These calculated values have been blurred a little, so none is exact.

Evaluating the E_c − ε(+4/+2) for the V_{As}–O_{As} center in AlAs (remark: the host may rearrange around O_As–v_As(+2); O_As–v_As can rearrange into a lower defect; at or just beyond a band edge in HSE06) with approximate HSE gives 2.3 eV.
Entry for the O_{N}–C_{B} center in h-BN (P63/mmc, No. 194): approximate HSE E_c − ε(0/−1) = 0.36 eV.
The E_c − ε(+3/+2) obtained with approximate HSE for F on O's site next to Ti on Mg's site in MgO (Fm-3m) is about 3.5 eV.
Our approximate HSE estimate of the donor ionization energy (+1/0) for the N_{i}–Fe_{Ga} center in GaN is about 1.40 eV.
The E_c − ε(0/−1) obtained with approximate HSE for Ge on C's site next to Mg on C's site in C (Fd-3m) is 0.97 eV.
Going by approximate HSE, the donor ionization energy (+1/0) for the N_{O}–F_{O} center in MgO should be about 4.46 eV.
The entry for the Sc_{Si}–F_{C} center in 4H-SiC records the approximate HSE E_c − ε(0/−1) as about 0.52 eV.
The approximate HSE donor ionization energy (+1/0) for a vacancy of O next to a vacancy of O in cubic Y2O3 (Ia-3) is about 1.16 eV.
The approximate HSE E_c − ε(+3/+2) for W on Hf's site next to a vacancy of O in HfZrO4 (Pc, an ordered alloy) is about 2.12 eV.
Question: For the C_{O}–C_{O} center in corundum (Al2O3) (remark: a level of C_O–C_O may be missing), what is the E_c − ε(+2/+1) in approximate HSE? Answer: about 4.59 eV.
If you need the E_c − ε(−1/−2) for C on N's site next to Mg on B's site in h-BN (P63/mmc) (remark: C_N–Mg_B(-1) has rearranged away from the named sites; C_N–Mg_B(-2) has rearranged away from the named sites), approximate HSE gives about 3.0 eV.
The table lists the approximate HSE E_c − ε(+2/0) for the H_{i}–H_{i} center in rutile GeO2 (P42/mnm, No. 136) (remark: at or just beyond a band edge in HSE06) as about -0.3 eV.
Note that the approximate HSE E_c − ε(+3/+1) for the V_{As}–N_{As} center in GaAs (remark: N_As–v_As can rearrange into a lower defect) is 1.3 eV.
If approximate HSE is used for the P_{N}–Mn_{Ga} center in GaN, the resulting donor ionization energy (+1/0) is about 2.59 eV.
Approximate HSE E_c − ε(+2/+1) for W on Hf's site next to a vacancy of Hf in monoclinic HfO2 (P21/c) (remark: W_Hf–v_Hf(+2) can rearrange into a lower defect; the host may rearrange around W_Hf–v_Hf(+2); a lower state of W_Hf–v_Hf(+2) may be missing; the host may rearrange around W_Hf–v_Hf(+1); W_Hf–v_Hf can rearrange into a lower defect): about 4.69 eV.
For the E_c − ε(−1/−2) for the H_{i}–V_{W} center in tungstenite (WS2) (P63/mmc, No. 194), the approximate HSE value is about 0.47 eV.
The approximate HSE value of the E_c − ε(0/−2) for the H_{i}–F_{i} center in m-ZrO2 (remark: F_i–H_i can rearrange into a lower defect) is 1.29 eV.
Property: E_c − ε(−2/−3); system: Al on Si's site next to Hf on Si's site in beta-Si3N4 (P63/m) (remark: some electrons of Al_Si–Hf_Si(-2) may be the host's own; some electrons of Al_Si–Hf_Si(-3) may be the host's own); approximate HSE value: 0.80 eV.
